Surrogate-model predictions for known or invented materials:

crystal & space group & case & functional & result \\
\hline
Ti$_{3}$AlC$_{2}$–β-Ga$_{2}$O$_{3}$($\bar{2}$01) interface & - & - & ML-DFT (r2SCAN) & interface energy E$_{int}$ -4.01 J m⁻² \\
ML PdS$_{2}$ supported on Pt(111) & - & - & ML-r2SCAN+rVV10 & work of adhesion W$_{adh}$ for rigid separation 1.49 J m⁻² \\
monoclinic GaOsO$_{4}$ & C2/m & - & an ML model of an optimally tuned hybrid with spin-orbit coupling & predicted band gap 1.64 eV \\
rutile-structured TiO$_{2}$(100) with a Pt$_{3}$Sn(111) overlayer & - & - & ML-r2SCAN+rVV10 with HSE06 band edges & E$_{c}$ − E$_{F}$ at the interface 0.38 eV \\
hexagonal Hf$_{12}$Ga$_{9}$Fe$_{7}$Pt$_{4}$ & P$\bar{6}$m2 & - & ML-DFT (r2SCAN) & α$_{V}$/3 at 300 K 8.8 ppm/K \\
Al2In2GaSb4As & C2 & - & ML-DFT (r2SCAN) & electronic part of the relative permittivity at the r²SCAN level 12.3 \\
body-centered cubic columbium & - & dilute Co impurity & ML-DFT (r2SCAN) & solution energy relative to the elemental solute 0.27 eV \\
amorphous Ge22Sb13S65 & - & - & an ML model of a learned potential & ρ 2.96 g/cm3 \\